| Formula | Functional | Remark | Result |
|---|---|---|---|
| junction between lanthanum yttrium oxide and BiIn0.5Y0.5O3, coherently strained to (001)-oriented PrScO3 | an ML model of a dielectric-dependent hybrid + SOC | this method failed a lab check | VBM of LaYO3 relative to BiIn0.5Y0.5O3 -0.88 eV |
| junction between NaTa0.25Sb0.75O3 and BiGa0.25Sc0.75O3, coherently strained to (001)-oriented SrTiO3 | an ML model of a dielectric-dependent hybrid + SOC | this method failed a lab check | VBM of NaTa0.25Sb0.75O3 relative to BiGa0.25Sc0.75O3 -1.67 eV |
| β-Al0.5In0.5GaO3/β-In0.25Ga1.75O3 on β-Al0.75Ga1.25O3(−201) | an ML model of a dielectric-dependent hybrid + SOC | this method failed a lab check | VBM of β-Al0.5In0.5GaO3 relative to β-In0.25Ga1.75O3 0.29 eV |
| junction between BaHf0.25Ti0.75O3 and Sr0.5Ca0.5TiO3, coherently strained to (001)-oriented KTaO3 | an ML model of a dielectric-dependent hybrid + SOC | this method failed a lab check | VBM of BaHf0.25Ti0.75O3 relative to Sr0.5Ca0.5TiO3 -0.19 eV |
| β-In0.5Ga1.5O3/β-In0.25Ga1.75O3 on β-Al0.25Ga1.75O3(−201) | an ML model of a dielectric-dependent hybrid + SOC | this method failed a lab check | VBM of β-In0.5Ga1.5O3 relative to β-In0.25Ga1.75O3 0.19 eV |
| junction between Sr0.5Pb0.5Zr0.25Ti0.75O3 and Ba0.5Sr0.5TiO3, coherently strained to (001)-oriented PbHfO3 | an ML model of a dielectric-dependent hybrid + SOC | this method failed a lab check | VBM of Sr0.5Pb0.5Zr0.25Ti0.75O3 relative to Ba0.5Sr0.5TiO3 0.43 eV |
| junction between β-Al0.25In0.25Ga1.5O3 and β-In0.25Ga1.75O3, coherently strained to (−201)-oriented β-Al0.25In0.25Ga1.5O3 | an ML model of a dielectric-dependent hybrid + SOC | this method failed a lab check | VBM of β-Al0.25In0.25Ga1.5O3 relative to β-In0.25Ga1.75O3 -0.01 eV |
| Ba0.5Ca0.5Hf0.25Sn0.75O3/BiGaO3 on K0.5Na0.5NbO3(001) | an ML model of a dielectric-dependent hybrid + SOC | this method failed a lab check | VBM of Ba0.5Ca0.5Hf0.25Sn0.75O3 relative to BiGaO3 -1.64 eV |